Surrogate-model predictions

{"compound": "cubic scandium sesquioxide", "system": "Cl–Se complex (Cl_{i}–Se_{O})", "method": "estimated HSE06", "binding energy (positive if they attract) (between neutral defects) [eV]": 0.39}
{"compound": "MgO", "space_group": "Fm-3m", "system": "Cr migration by the interstitial mechanism, rock-salt, charge 0", "method": "ML-estimated r2SCAN", "migration barrier [eV]": 0.54}
{"compound": "titanium(IV) oxide", "space_group": "P42/mnm", "system": "V_{O}-mediated F_{O} diffusion, rutile, triply positive", "method": "ML-estimated r2SCAN", "migration barrier [eV]": 0.94}
{"compound": "diamond (carbon)", "system": "Cu–Sn complex (Cu_{i}–Sn_{C})", "method": "ML-HSE06", "binding energy (positive if they attract) (Sn_C(0) + Cu_i(-1) → Sn_C–Cu_i(-1)) [eV]": 0.58}
{"compound": "HfO2", "space_group": "Pca21", "system": "I on O's site next to Lu on Hf's site", "method": "ML-estimated HSE06", "remark": "shallow levels aren't counted", "transition level above valence band (+4/+2) [eV]": 0.74}
{"compound": "disilicon dinitride oxide", "space_group": "Cmc21", "system": "S–F complex (S_{O}–F_{N})", "method": "ML-HSE06", "binding energy (positive if they attract) (between neutral defects) [eV]": 0.85}
{"compound": "w-aluminium nitride", "system": "O–Ni complex (O_{i}–Ni_{Al})", "method": "ML-HSE06", "binding energy (positive if they attract) (between neutral defects) [eV]": 0.72}
{"compound": "ordered Hf0.5Zr0.5O2", "space_group": "Pc", "system": "Ti–C complex (Ti_{Zr}–C_{O}), an ordered alloy", "method": "ML-estimated HSE06", "binding energy (positive if they attract) (C_O(-2) + Ti_Zr(0) → C_O–Ti_Zr(-2)) [eV]": 0.66}
{"compound": "cubic diindium trioxide", "system": "Si–Be complex (Si_{In}–Be_{In})", "method": "ML-estimated HSE06", "binding energy (positive if they attract) (Be_In(-1) + Si_In(+1) → Be_In–Si_In(0)) [eV]": 0.64}
{"compound": "titanium(IV) carbide", "space_group": "Fm-3m", "system": "V_{C}-mediated Zr_{C} diffusion, rock-salt", "method": "ML-estimated r2SCAN", "migration barrier [eV]": 5.2}
{"compound": "diamond cubic Si", "space_group": "Fd-3m", "system": "interstitial Be next to interstitial C", "method": "ML-estimated HSE06", "binding energy (positive if they attract) (Fermi level at the conduction band's bottom) [eV]": 1.99}
{"compound": "SnO2", "space_group": "P42/mnm", "system": "C migration by the interstitial mechanism, rutile, charge +2", "method": "ML-predicted HSE06", "migration barrier [eV]": 1.47}
{"compound": "2H-moly disulfide", "space_group": "P63/mmc", "system": "Ta–Mg complex (Ta_{Mo}–Mg_{Mo})", "method": "ML-HSE06", "remark": "shallow levels aren't counted", "transition level above valence band (0/-1) [eV]": 0.14}
{"compound": "quartz (silicon(IV) oxide)", "space_group": "P3221", "system": "Hf–B complex (Hf_{Si}–B_{Si})", "method": "estimated HSE06", "binding energy (positive if they attract) (B_Si(+1) + Hf_Si(0) → B_Si–Hf_Si(+1)) [eV]": 0.59}
{"compound": "zinc monoselenide", "space_group": "F-43m", "system": "V_{Zn}-mediated Be_{Zn} diffusion, zinc-blende, doubly negative", "method": "ML-predicted r2SCAN", "migration barrier [eV]": 1.48}
{"compound": "zirconium(IV) oxide", "space_group": "P21/c", "system": "Si hopping between interstitial positions, monoclinic, doubly negative", "method": "ML-predicted r2SCAN", "migration barrier [eV]": 2.01}